Task: estimate the ML-HSE06 result for NiZr<sub>2</sub>O<sub>5</sub> (nickel zirconium oxide) (P-1).
Answer: predicted band gap 4.4 eV

Q: What does ML-HSE06 give for the (110) surface of NaPb2LaSe4 (Imma) (from the bulk band edges)?
A: The ionization energy is 4.9 eV.

Task: estimate the ML-HSE06 result for a neutral sulfur monovacancy (VS) in S<sub>12</sub>TeW<sub>2</sub>Zn<sub>3</sub> (P2/c) (S-rich chemical potentials).
Answer: formation energy 0.7 eV

Q: What does ML-r²SCAN+rVV10 with HSE06 band edges give for interstitial Hg in HgBaTe2 (I-42d) (in the growth that favours it most) (remark: further charges may be stable)?
A: The formation energy with Fermi level in mid gap is 1.0 eV.